{"formula": "Fe₂Co₄SiAs", "sg": "P4/mmm", "xc": "ML-r2SCAN", "modulus of rigidity [GPa]": 99}